| crystal | theory | remark | result |
|---|---|---|---|
| Sr0.5Ca0.5Zr0.5Ti0.5O3/KTa0.5Sb0.5O3 on SrTiO3(001) | an ML model of a dielectric-dependent hybrid + SOC | this method failed a lab check | conduction band discontinuity ΔEc (positive if higher in KTa₀.₅Sb₀.₅O₃) 0.26 eV |
| BiLuO₃–KTaₓNb₁₋ₓO₃ (x = 0.75) heterointerface, strained to KTaO₃ (001) | an ML model of a dielectric-dependent hybrid + SOC | this method failed a lab check | conduction band discontinuity ΔEc (positive if higher in KTa₀.₇₅Nb₀.₂₅O₃) -1.17 eV |
| β-AlGaO₃–β-(AlₓGa₁₋ₓ)₂O₃ (x = 0.375) heterointerface, strained to β-In₀.₂₅Ga₁.₇₅O₃ (−201) | an ML model of a dielectric-dependent hybrid + SOC | this method failed a lab check | conduction band discontinuity ΔEc (positive if higher in β-Al₀.₇₅Ga₁.₂₅O₃) -0.24 eV |
| BaHfₓTi₁₋ₓO₃ (x = 0.75)–CaHfₓSn₁₋ₓO₃ (x = 0.75) heterointerface, strained to LaSc₀.₅In₀.₅O₃ (001) | an ML model of a dielectric-dependent hybrid + SOC | this method failed a lab check | conduction band discontinuity ΔEc (positive if higher in CaHf₀.₇₅Sn₀.₂₅O₃) 1.75 eV |
| β-Al0.5In0.5GaO3/β-Al1.25Ga0.75O3 on β-Al0.25In0.25Ga1.5O3(−201) | an ML model of a dielectric-dependent hybrid + SOC | this method failed a lab check | conduction band discontinuity ΔEc (positive if higher in β-Al₁.₂₅Ga₀.₇₅O₃) 0.82 eV |
| LaSc0.75Lu0.25O3/SrSnO3 on YScO3(001) | an ML model of a dielectric-dependent hybrid + SOC | this method failed a lab check | conduction band discontinuity ΔEc (positive if higher in SrSnO₃) -2.64 eV |
| LaSc0.25In0.75O3/SrZrO3 on La0.5Bi0.5LuO3(001) | an ML model of a dielectric-dependent hybrid + SOC | this method failed a lab check | conduction band discontinuity ΔEc (positive if higher in SrZrO₃) -0.09 eV |
| β-Al₀.₂₅In₀.₂₅Ga₁.₅O₃–β-AlₓIn₁₋ₓGaO₃ (x = 0.5) heterointerface, strained to β-AlIn₀.₅Ga₀.₅O₃ (−201) | an ML model of a dielectric-dependent hybrid + SOC | this method failed a lab check | conduction band discontinuity ΔEc (positive if higher in β-Al₀.₅In₀.₅GaO₃) 0.06 eV |